Neural-network predictions for known or invented materials (not calculations)

| Formula | Space group | Functional | Plasma frequency ω_p [eV] |
|---|---|---|---|
| Cr₂CuIn₆ | Fdd2 | ML-r2SCAN meta-GGA | 3.13 |
| CaPd5In7 | Pmmn | ML-r2SCAN meta-GGA | 4.37 |
| Mg₇Ir₂In₂ | C2/m | ML-r2SCAN meta-GGA | 4.21 |
| Mg2Rh3Sb | R-3m | ML-r2SCAN meta-GGA | 3.75 |
| Zr₃Ni₈Ga | R3m | ML-r2SCAN meta-GGA | 2.38 |
| Sc₂Cu₂P₃ | R3̄m | ML-r2SCAN meta-GGA | 3.35 |
| Al2GaNi6Ag4 | C2/m | ML-r2SCAN meta-GGA | 5.01 |
| CoPd₅Zn₆ | Cmmm | ML-r2SCAN meta-GGA | 4.97 |
| W₂AuB₂ | Immm | ML-r2SCAN meta-GGA | 4.80 |
| Ta₁₀TiVSb₄ | R3̄ | ML-r2SCAN+rVV10 | 2.11 |
| KIn₄Zr₃ | P4/mmm | ML-r2SCAN meta-GGA | 3.23 |
| Ca₃Pd₆Bi₅ | Immm | ML-r2SCAN meta-GGA | 3.24 |
| La₁₃InCoNi₆Ag | P6̄m2 | ML-r2SCAN meta-GGA | 2.04 |
| Sr₆HfAg₂As₈Pt₆ | P3m1 | ML-r2SCAN meta-GGA | 3.41 |
| CaZr₅Te₆ | I4/mmm | ML-r2SCAN meta-GGA | 3.27 |
| Mn₃Sn₂Ge₂Mo₃ | Amm2 | ML-r2SCAN meta-GGA | 2.11 |